A fitted model's guesses for materials that may not exist (not simulated directly):

ML-r2SCAN meta-GGA predicts that amorphous Al33Ta24Se43 (remark: a learned potential made the glass) has a static relative permittivity εr of 13.5.